| Formula | Space group | Theory | Remark | Estimated direct band gap [eV] |
|---|---|---|---|---|
| Cr$_2$CaSe$_4$ | I-43m | ML-hybrid DFT (HSE06) | - | 1.54 |
| Er$_4$Rb$_3$K$_3$F$_{18}$ | P-3m1 | ML-hybrid DFT (HSE06) | 4f levels left out | 8.74 |